Estimates, from a fitted model

# ML-estimated Debye temperature θ_D [kelvin]; ML-estimated bulk modulus [GPa]
AgI<sub>2</sub> (Fd-3m, #227) is 108, 19
V0.63Nb0.37 is 317, 180
LaAgBi is 196, 60
Y<sub>2</sub>Si<sub>2</sub>Ni<sub>6</sub>Ge<sub>3</sub>O<sub>19</sub> is 582, 170
YMnSb<sub>3</sub> is 220, 60
TmOs<sub>2</sub> is 272, 230
TmOs<sub>2</sub>Ga<sub>2</sub> is 263, 160
Si7Mo10 is 596, 240